Estimated by a model fitted to DFT

1. hexagonal Tb(10-11) grown on tetragonal TiAlN2(001) [rock salt (100)]: ML-predicted r2SCAN+rVV10 work of separation (WoS) 2.4 J m⁻²
2. I4/mcm TiSb2(101) on P4/mbm Nb3Si2(100): ML-predicted r2SCAN+rVV10 work of separation (WoS) 2.86 J m⁻²
3. hexagonal Cd(0001) grown on hexagonal Zr5Si3(0001): ML-predicted r2SCAN+rVV10 work of separation (WoS) 2.34 J m⁻²
4. B2 TiRe(100) grown on A15 Cr3Si(110): ML-predicted r2SCAN+rVV10 work of separation (WoS) 6.21 J m⁻²
5. interface between Y(0001) and anti-CdI2-type Nb2C(01−11): ML-predicted r2SCAN+rVV10 (remark: this method has passed no lab check, and failed one on pairs that react) interfacial cleavage energy 2.97 J m⁻²
6. Fm-3m TiC(100) on P4/nmm ZrSiSe(001): ML-predicted r2SCAN+rVV10 work of separation (WoS) 0.43 J m⁻²
7. Fm-3m Fe3Si(111) on C2/m Lu2Si2O7(110): ML-predicted r2SCAN+rVV10 (remark: this method failed a lab check: work of separation) work of separation (WoS) 1.8 J m⁻²
8. P63/mmc Ti(10-11) on Pnma TiB(101): ML-predicted r2SCAN+rVV10 work of separation (WoS) 5.5 J m⁻²